Machine-learning estimates, not calculations

When the chromium-boron pair (Crᵢ–B_Al) in aluminium nitride is calculated with surrogate HSE06 (remark: shallow levels aren't counted), the (+1/0) defect level above the top of the valence band is 3.66 eV.
When La on Zn's site next to Sc on Zn's site in wurtzite ZnO [P63mc] is calculated with ML-estimated HSE06, the pair binding energy ((La_Zn–Sc_Zn)[+2] formed from La_Zn[+1] + Sc_Zn[+1], energy cost of separating the pair) is -0.36 eV.
We ran ML-estimated r²SCAN on La migration by the vacancy mechanism in SiC [P63mc] (4H, on Si's site, paired with a vacancy of Si, charge +1) and found that its migration barrier is 5.28 eV.
We ran estimated r²SCAN on diffusion of rhodium-site carbon via rhodium vacancies in metallic rhodium and found that its migration barrier is 1.17 eV.